Estimates for ideal, clean interfaces

P3̄m1 Ag₂F (011̄1) on a Pnma Pt₃Ge₂ (001) substrate was studied in ML-predicted r2SCAN+rVV10, where its work of separation equals 1.63 J/m².